Estimates for ideal, clean interfaces

surrogate r2SCAN+rVV10 run on CuInS2(110) (I-42d)/Rb2Se(110) (Fm-3m) finished: work of separation = 0.8 J/m²
surrogate r2SCAN+rVV10 run on Pnma ZrGe(001) on F-43m BN(110) (remark: this method failed a lab check: work of separation) finished: work of separation = 1.32 J/m²
surrogate r2SCAN+rVV10 run on NbPd3(001) (I4/mmm)/YI3(0001) (R-3) (remark: this method failed a lab check: work of separation) finished: work of separation = 0.65 J/m²
surrogate r2SCAN+rVV10 run on Lu(10-11) (P6_3/mmc)/Cu(110) (Fm-3m) finished: work of separation = 3.45 J/m²
surrogate r2SCAN+rVV10 run on NbP(103) (I4_1md)/Co(100) (Fm-3m) finished: work of separation = 3.69 J/m²
surrogate r2SCAN+rVV10 run on Fm-3m Pd(111) on P-62m Pd2Si(10-10) finished: work of separation = 3.67 J/m²
surrogate r2SCAN+rVV10 run on I-42m V3S(110) on P4/mmm BaNb4O6(001) finished: work of separation = 1.93 J/m²
surrogate r2SCAN+rVV10 run on CrB(010) (Cmcm)/NbIr(101) (P4/mmm) finished: work of separation = 5.23 J/m²